Estimates, from a fitted model

For each compound: ML-estimated band gap [eV]; ML-estimated average atomic volume [Å³ per atom]
K₂WSe₄, 1.94 31.7
MgAs₀.₄P₁.₆O₆, 6.57 11.76
NaP₃Zn₄, 1.44 18.86
KNdZn₃GeSe₇, 2.23 25.5
Cs₂Ta₄O₁₁, 3.93 15.62
Sc2Br3, 0.88 26.7
NaGdS1.9Te0.1, 3.33 23.6
Sn0.08POs0.92S, 1.32 15.38
Cs0.75Rb0.25Zn4In5Te12, 1.57 33.5
SrScAgS₃, 2.31 21.2
Na₂Sn₂Ba₃S₈, 2.71 27.0
Lu₄V(SeO)₄, 0.42 17.69
Sr₂NdNbO₆, 3.88 14.60
BBr₀.₀₂Cl₂.₉₈, 5.92 26.7
La₄AlSbS₉ (Aea2, orthorhombic), 2.38 24.2
Cu0.9Zn0.1O, 1.58 11.01
Eu0.8Gd1.2O3, 3.90 15.02
Cu₀.₆₇₅In₀.₀₆₂Ga₀.₅₅₈Ge₀.₃₆₅S₂, 2.26 19.87
Cr₀.₁₇GeS₀.₈₃O, 2.56 19.33
Ba₂Co₀.₂Cd₀.₈TeO₆, 2.94 14.43
K₂Gd₄SeS₆, 2.84 26.3
BeP₂Si, 2.02 16.54
NdOCl0.02Br0.98, 4.84 20.4
TbTeI, 2.01 37.7